Estimated by a model fitted to DFT

At the ML-r2SCAN+rVV10 level, the HfH2(101)/TiGa3(112) interface shows a work per unit area to separate the interface into two free surfaces of 2.3 J m⁻².